crystal; theory; remark; valence band offset (film relative to the substrate) [eV]
I23 Bi12SiO20(110) on F-43m AlSb(110); ML-r²SCAN+rVV10 with HSE06 band edges; -; -2.07
Ba₄Ta₂O₉(101̄0)/LaOCl(001) junction; ML-r²SCAN+rVV10 with HSE06 band edges; -; 2.82
InAs(111)A/MgCl₂(0001) junction; ML-r²SCAN+rVV10 with HSE06 band edges; -; 4.65
LaInO₃(001)/Ba₄Ta₂O₉(0001) junction; ML-r²SCAN+rVV10 with HSE06 band edges; -; -0.29
Sc₂O₃(110)/Sr₃GeO(100) junction; ML-r²SCAN+rVV10 with HSE06 band edges; -; -4.62
BiS₂(101̄)/RuP₂(101) junction; ML-r²SCAN+rVV10 with HSE06 band edges; -; -0.36
MgCl₂(0001)/Li₂Se(111) junction; ML-r²SCAN+rVV10 with HSE06 band edges; -; -4.44
ZnF₂(110)/TiS₂(0001) junction; ML-r²SCAN+rVV10 with HSE06 band edges; -; -4.12
NaRhO₂(0001)/RbAgO(101) junction; ML-r²SCAN+rVV10 with HSE06 band edges; -; 0.88
RbAlF₄(001)/SrSe(100) junction; ML-r²SCAN+rVV10 with HSE06 band edges; -; -2.75
BiFeO₃(112̄0)/HfS₂(0001) junction; ML-r²SCAN+rVV10 with HSE06 band edges; -; -0.60
MgH₂(110)/CuInS₂(101) junction; ML-r²SCAN+rVV10 with HSE06 band edges; -; -2.13
YCuO₂(112̄2)/SiO₂(100) [I4̄2d] junction; ML-r²SCAN+rVV10 with HSE06 band edges; -; 3.26
monoclinic Al₂O₃(100)/LaSeF(101̄0) junction; ML-r²SCAN+rVV10 with HSE06 band edges; -; -2.23
Ge₄As₂Te₇(0001)/TmOI(001) junction; ML-r²SCAN+rVV10 with HSE06 band edges; 4f levels left out; 2.27
RbN₃(100)/Cu₂ZnGeS₄(001) junction; ML-r²SCAN+rVV10 with HSE06 band edges; -; -1.82
hexagonal CdS(112̄0)/GaBAs₂(100) [P4̄m2] [zincblende (110)] junction; ML-r²SCAN+rVV10 with HSE06 band edges; -; -1.72
C2/m AlNbO4(20-1) on C2/c Y2SiO5(20-1); ML-r²SCAN+rVV10 with HSE06 band edges; -; 0.34
SnO(001)/La₂Zr₂O₇(110) junction; ML-r²SCAN+rVV10 with HSE06 band edges; -; 2.43
GeSe(100)/rhombohedral InSe(0001) junction; ML-r²SCAN+rVV10 with HSE06 band edges; -; 0.76
LaCuOSe(100)/ZnPtF₆(011̄2) junction; ML-r²SCAN+rVV10 with HSE06 band edges; -; 3.34
Ge(110)/BaWO₄(001) junction; ML-r²SCAN+rVV10 with HSE06 band edges; -; 4.70
BeS(110)/ZnGeN₂(010) junction, lattice match 2; ML-r²SCAN+rVV10 with HSE06 band edges; -; 0.23
Na₂HgO₂(001)/orthorhombic BaTiO₃(100) junction; ML-r²SCAN+rVV10 with HSE06 band edges; -; 0.07